compound	space group	functional	room-temperature resistivity [μΩ cm]
Ti3NbAl2C2	P3m1, trigonal	ML-DFT (r2SCAN)	18.3